Estimates, from a fitted model

# ML-estimated dielectric constant; ML-estimated volume per atom [Å³]; ML-estimated thermal expansion coefficient [10⁻⁶ K⁻¹]; ML-estimated band gap [electron-volts]; ML-estimated volume modulus [GPa]
Ba0.93Fe0.07O, 32.7, 20.7, 15.6, 2.9, 74
Sr4GdB3O10, 10.7, 13.62, 9.5, 5.8, 90
NdGaTe3, 18.9, 31.0, 14.2, 0.62, 43
LiLaF4, 9.5, 12.79, 13.8, 9.5, 77
Fe2.65Ga0.35O4, 18.4, 10.37, 10.0, 1.8, 190
SrTi(GeO3)3, 12.6, 13.48, 3.5, 3.9, 100
KSSiP, 9.5, 24.5, 21.6, 2.7, 29
K6FeS4, 7.7, 29.4, 25.9, 1.9, 25